{"formula": "Mn₃PtO₈", "sg": "R3m", "xc": "ML-r²SCAN+U+rVV10", "electron effective mass [m0]": 1.7}
{"formula": "Cs₂AgGaAs₂", "sg": "P1̄", "xc": "ML-r²SCAN+rVV10", "electron effective mass [m0]": 0.4}
{"formula": "SmAlSF₄", "sg": "Pm", "xc": "ML-r²SCAN+rVV10", "electron effective mass [m0]": 1.0}
{"formula": "Be₂AlO₂N", "sg": "Cmc2₁", "xc": "ML-HSE06 with spin-orbit coupling where it matters, over all directions", "electron effective mass [m0]": 0.5}
{"formula": "Ca₂MnSn₂O₈", "sg": "C2/m", "xc": "ML-r²SCAN+U", "electron effective mass [m0]": 5}
{"formula": "BaSrLi₂P₂", "sg": "Aea2", "xc": "ML-r²SCAN+rVV10", "electron effective mass [m0]": 0.5}
{"formula": "Cs₃K₃CdCl₈", "sg": "R3̄m", "xc": "ML-r²SCAN+rVV10", "electron effective mass [m0]": 0.6}
{"formula": "PbTcO₃", "sg": "Pnma", "xc": "ML-r2SCAN", "electron effective mass [m0]": 1.2}